Learned estimates of DFT results for possibly hypothetical materials (not simulated directly)

compound & symmetry & theory & static dielectric constant κ \\
\hline
Mg₄PoSe₃ & No. 12 & ML-r2SCAN & 20 \\
OsAs₂Se & No. 1 & ML-r²SCAN and r²SCAN+rVV10 & 23 \\